RbRa₂Mg₈As₄P₃ (Pna2₁), nitrogen atom occupying an arsenic lattice site by ML-HSE06 (remark: further charges may be stable) => (0/−) level relative to the valence band maximum 1.9 eV
RbTlPbO₃ (P2₁/m), bismuth atom occupying a lead lattice site by ML-r²SCAN with HSE06 band edges (remark: further charges may be stable) => (0/−) level relative to the valence band maximum 2.1 eV
BaSi₇N₁₀ (Pc), boron atom occupying a silicon lattice site by ML-r²SCAN with HSE06 band edges (remark: further charges may be stable) => (0/−) level relative to the valence band maximum 1.3 eV
NaErS2 (R-3m), Zr on Er's site by ML-HSE06 (remark: further charges may be stable; 4f levels left out) => (0/−) level relative to the valence band maximum 3.2 eV
LaN (P63mc), N on La's site by ML-HSE06 (remark: further charges may be stable) => (0/−) level relative to the valence band maximum 1.5 eV
Rb3Sc3PoSe5 (Cm), Po vacancy by ML-r²SCAN+rVV10 with HSE06 band edges (remark: further charges may be stable) => (0/−) level relative to the valence band maximum 1.8 eV
AgMg₂InSe₄ (Cm), arsenic atom occupying a selenium lattice site by ML-r²SCAN+rVV10 with HSE06 band edges (remark: further charges may be stable) => (0/−) level relative to the valence band maximum 0.6 eV
Rb₁₆Hg₇NiF₃₂ (C222₁), fluorine vacancy by ML-r²SCAN with HSE06 band edges (remark: further charges may be stable) => (0/−) level relative to the valence band maximum 3.2 eV
BeSiAsP (Cc), oxygen atom occupying an arsenic lattice site by ML-r²SCAN with HSE06 band edges (remark: further charges may be stable) => (0/−) level relative to the valence band maximum 1.3 eV
La₃GaO₆ (Cmc2₁), silicon atom occupying a gallium lattice site by ML-DD-RSH-CAM (remark: further charges may be stable) => (0/−) level relative to the valence band maximum 6.2 eV
Ag₂WS₄ (silver tungsten sulfide) (I4̄2m), hydrogen interstitial by ML-r²SCAN+rVV10 with HSE06 band edges (remark: further charges may be stable) => (0/−) level relative to the valence band maximum 1.8 eV
CaZrTeO6 (P312), Cr on Zr's site by ML-HSE06 (remark: further charges may be stable) => (0/−) level relative to the valence band maximum 2.3 eV
AgCd₂InSe₄ (Pmn2₁), cadmium-on-indium antisite by ML-r²SCAN with HSE06 band edges (remark: further charges may be stable) => (0/−) level relative to the valence band maximum 0.1 eV
PrBr₃ (praseodymium bromide) (P6₃/m), sulfur atom occupying a bromine lattice site by ML-r²SCAN+rVV10 with HSE06 band edges (remark: further charges may be stable; 4f levels left out) => (0/−) level relative to the valence band maximum 1.6 eV
Cs₂LiGaP₂ (Ibam), lithium vacancy by ML-r²SCAN+rVV10 with HSE06 band edges (remark: further charges may be stable) => (0/−) level relative to the valence band maximum 0.2 eV
K₃VO₃S (P2₁/m), hydrogen interstitial by ML-r²SCAN with HSE06 band edges (remark: further charges may be stable) => (0/−) level relative to the valence band maximum 3.6 eV
BaNd₄HgO₈ (C2/m), nitrogen atom occupying an oxygen lattice site by ML-r²SCAN with HSE06 band edges (remark: further charges may be stable; 4f levels left out) => (0/−) level relative to the valence band maximum 1.7 eV
BaGeF6 (R-3m), Al on Ge's site by ML-r²SCAN with HSE06 band edges (remark: further charges may be stable) => (0/−) level relative to the valence band maximum 2.8 eV
Ag2GaAlS4 (I-4), Au on Ga's site by ML-r²SCAN with HSE06 band edges (remark: further charges may be stable) => (0/−) level relative to the valence band maximum 1.1 eV
In₂SbP (I4̄2d), phosphorus self-interstitial by ML-r²SCAN+rVV10 with HSE06 band edges (remark: further charges may be stable) => (0/−) level relative to the valence band maximum 0.7 eV
CdSiN₂ (Pna2₁), silicon-on-nitrogen antisite by ML-DD-RSH-CAM (remark: further charges may be stable) => (0/−) level relative to the valence band maximum 2.6 eV
Zn3BeSe4 (I-42m), Na on Be's site by ML-r²SCAN with HSE06 band edges (remark: further charges may be stable) => (0/−) level relative to the valence band maximum 0.3 eV
K₂Na₄Ca₃S₆O₂₄ (C2), tantalum atom occupying a calcium lattice site by ML-HSE06 (remark: further charges may be stable) => (0/−) level relative to the valence band maximum 5.9 eV
Rb₂LiIrH₆ (P3̄m1), hydrogen vacancy by ML-HSE06 (remark: further charges may be stable) => (0/−) level relative to the valence band maximum 3.9 eV
Ge(SeO₃)₂ (Pa3̄), nitrogen atom occupying an oxygen lattice site by ML-r²SCAN with HSE06 band edges (remark: further charges may be stable) => (0/−) level relative to the valence band maximum 2.6 eV
Zn₅Te₄S (Imm2), nickel atom occupying a zinc lattice site by ML-DD-RSH-CAM (remark: further charges may be stable) => (0/−) level relative to the valence band maximum 1.5 eV
SrMg₃SiN₄ (I4₁/a), iron atom occupying a magnesium lattice site by ML-r²SCAN with HSE06 band edges (remark: further charges may be stable) => (0/−) level relative to the valence band maximum 3.4 eV
CuAlSeS (I2₁2₁2₁), nitrogen atom occupying a sulfur lattice site by ML-r²SCAN with HSE06 band edges (remark: further charges may be stable) => (0/−) level relative to the valence band maximum 0.7 eV
La2(SeO3)3 (Pnma), C on O's site by ML-r²SCAN with HSE06 band edges (remark: further charges may be stable) => (0/−) level relative to the valence band maximum 3.1 eV
BeSi3As2 (Cmc21), As vacancy by ML-r²SCAN+rVV10 with HSE06 band edges (remark: further charges may be stable) => (0/−) level relative to the valence band maximum 0.7 eV
AlInSeS2 (P-1), In vacancy by ML-HSE06 (remark: further charges may be stable) => (0/−) level relative to the valence band maximum 1.0 eV